Estimates, from a fitted model

# ML-estimated Debye temperature Θ_D [K]; ML-estimated bulk modulus [GPa]
S2Se2SnSr2: 220 37
Mg2TlAg2Sb3: 190 48
Sr2Gd5Cr4Sb7: 210 53
Ce2Mg8Rh: 280 46
Er5Dy3Ni16As12: 320 130
EuMo6Li8: 270 53
TmFe9Co3: 400 140
Nb4Si20Ir: 630 160
CaRb2GeSe4: 170 21
La3Al5O12: 580 150
LuMn6Si6: 620 170
BaNi1.8C4.2: 380 90
Nb0.9Hf0.1: 240 160
Ce2P12Ru25: 370 230
Ti3Al0.23Ga0.77: 440 110
VICl12: 150 10